# Approximate values from a learned model for materials that may not exist (not calculations)

compound  space group  method  remark  predicted E_g [eV]
SrAg3GaSe4  P1  ML-r2SCANh  -  1.22
Ca2Ru2Zn15 intermetallic  R-3m  ML-DFT (r2SCAN)  -  0.00
NiSc4N3 (nickel scandium nitride)  P63/mmc  ML-DFT (r2SCAN)  -  0.00
Hf12C8Sb8Zn  R-3m  ML-DFT (r2SCAN)  -  0.00
LaGdAlIrO6  P21/c  ML-TASK  -  2.44
NbNiPd6  Fmmm  ML-DFT (r2SCAN)  -  0.00
Sc4Se3TeCl4  Pm  ML-r2SCAN+D4  -  1.57
Rb12Nd6Y6O5 (rubidium neodymium yttrium oxide)  P4/mmm  ML-r2SCAN+rVV10  4f levels left out  0.00
CaCd2TeO6  P21/c  ML-DFT (r2SCAN)  -  2.43
Cs2BeHgF8 (cesium beryllium mercury fluoride)  C2/m  ML-DFT (r2SCAN)  -  0.68
TeO(SO4)  P21/m  ML-r2SCAN+U  -  3.78
YRhC2 (yttrium rhodium carbide)  Amm2  ML-DFT (r2SCAN)  -  0.00
Al3V3Te2W4O24  P-1  ML-r2SCAN+U  -  1.29
Hf2Cd3InGa2Sb3S7  I-4  ML-TASK  -  1.61
NaSbO2F2  P21/c  ML-DFT (r2SCAN)  -  3.00
CaSn2Sb2  R-3m  ML-rev-vdW-DF2  -  0.00